Al2O3 with a Fe3In overlayer; ML-r2SCAN meta-GGA (remark: a learned potential made the glass); work of adhesion W_ad for rigid separation 0.53 J m-2
Pt5Pd7Ag28Cr35Zn3 (I-4m2); ML-r²SCAN, quasi-harmonic to first order; α_V/3 at 300 K (r2SCAN) 14.6 ppm/°C
TaC2O6 (Pbam), O(i) center; ML-r²SCAN+rVV10 with HSE06 band edges (remark: further charges may be stable); (+1/0) CTL above the VBM 1.46 eV
MoFe4Ge4 (I4/m), (110) surface; ML-r2SCAN meta-GGA; surface energy per unit area 0.94 J m-2
non-crystalline Pb0.71B0.29O1.145; ML-r²SCAN with HSE06's shift (remark: a learned potential made the glass; this method failed a lab check); estimated Tauc gap 3.07 eV
Si5Se6 (F-43m); ML-HSE06 hybrid DFT; high-frequency dielectric constant 6.20
NpNa2F6 (C2); ML-r2SCAN meta-GGA; bulk elastic modulus 53 GPa
amorphous Ge12In4Ta67Se17; ML-r²SCAN+rVV10 (remark: a learned potential made the glass); density 13.18 g/cm^3